Machine-learning estimates for materials that may not exist

With ML-r2SCAN+rVV10, we obtain for the (110) Ca$_3$PbO surface (space group Pm$\bar{3}$m) a work function of 2.0 eV.

Calculations on the (11$\bar{2}$2) Mg$_6$Ge$_2$Sb surface (space group P$\bar{3}$m1) with ML-r2SCAN meta-GGA yield a work function of 3.2 eV.

Calculations on the (116) Nb$_2$In surface (space group I4/mmm) with ML-r2SCAN meta-GGA yield a work function of 4.0 eV.

With ML-r2SCAN meta-GGA, we obtain for the (001) Mn$_4$CoAl surface (space group Pmna) a work function of 4.3 eV.

With ML-r2SCAN meta-GGA, we obtain for the (11$\bar{2}$6) ThSc$_2$Co$_9$ surface (space group R$\bar{3}$m) a work function of 3.8 eV.

Calculations on the (211) Rh$_4$Ir$_5$ surface (space group I4/mmm) with ML-r2SCAN meta-GGA yield a work function of 5.0 eV.

Calculations on the (131) surface of Ta5Nb5Cr2 (space group C2/m) with ML-r2SCAN meta-GGA yield a work function of 4.6 eV.

With ML-r2SCAN meta-GGA, we obtain for the (11-22) surface of La7Sb2P5Au (space group P63/mmc) a work function of 3.3 eV.

Calculations on the (11$\bar{2}$2) PdSn$_4$ surface (space group P3$_1$21) with ML-r2SCAN meta-GGA yield a work function of 4.3 eV.

With ML-r2SCAN meta-GGA, we obtain for the (311) V$_{15}$Sn surface (space group Pm$\bar{3}$m) a work function of 3.9 eV.

With ML-r2SCAN meta-GGA, we obtain for the (331) Hf$_2$ReMg surface (space group Fm$\bar{3}$m) a work function of 3.8 eV.

With ML-r2SCAN meta-GGA, we obtain for the (401) surface of PtSi (space group P213) a work function of 4.9 eV.